Estimates from a network trained on simulations for possibly hypothetical materials:

* Er$_{2}$Co$_{2}$Sn [Cmmm, orthorhombic]: ML-r2SCAN bare Drude plasma energy 3.62 eV
* Tl$_{3}$In$_{2}$ReBr$_{5}$F$_{8}$ [P2$_{1}$, monoclinic]: ML-r²SCAN+rVV10 mass density 6.01 g/cm³
* EuScSn$_{6}$ [P2/m, monoclinic]: ML-r2SCAN g(E$_{F}$) 0.434 per eV per atom
* La$_{2}$HfTa$_{2}$TiO$_{12}$ [P6$_{3}$, hexagonal]: ML-r²SCAN shifted to the HSE06 gap Abbe value 34.3
* La6Sb2AsTe3 [C2/m]: ML-r²SCAN+rVV10 Young's modulus of elasticity 85 GPa
* BaBeFe$_{4}$O$_{8}$ [P-31m, trigonal]: ML-HSE06 magnetization 0.000 T
* SrCu3Ga4 [P4122]: ML-r2SCAN solar-weighted absorptance of an optically thick sample 31.1 %
* YPdMnSi$_{2}$ [R-3m, rhombohedral]: ML-r2SCAN largest intraband plasma frequency 3.14 eV